Estimates, from a fitted model

For each compound: ML-estimated longitudinal sound velocity [km/s]; ML-estimated bulk modulus B [GPa]; ML-estimated volume per atom V₀ [Å³]
Mo2PbO8: 4.0, 53, 14.61
Na2MnBr4: 3.0, 20.5, 28.2
orthorhombic Ag2S0.1Se0.9 [P2_12_12_1, orthorhombic]: 3.1, 65, 20.1
cubic ZrAu2 [Fd-3m, cubic]: 3.9, 157, 18.25
Sr2Hg5: 2.5, 37.3, 26.8
Ti6Mn3Si5: 7.6, 158, 14.18
Cr3N: 7.3, 225, 10.56
Ti2AlC0.45N0.55: 9, 158, 13.35
SrTm2AgSb3: 3.6, 54, 28.1
C2O2NI0.7Br0.3: 2.8, 9.3, 19.62
Nd2Si2.5Al0.5O2.1N4.9: 7.0, 146, 12.93
NiBiCuSe [P4/nmm]: 3.2, 61, 18.87
IrScSb: 4.6, 140, 19.22
Nb0.89Ti0.11FeSb: 5.7, 154, 17.29
Bi2Te1.8S1.2: 2.9, 39.4, 30.6
Rh3C: 5.7, 266, 11.96
ZrTi2: 5.2, 98, 19.58
Mg0.02V0.98: 6.0, 157, 13.94
cubic Fe0.7Ru0.3 [Im-3m, cubic]: 5.9, 193, 12.53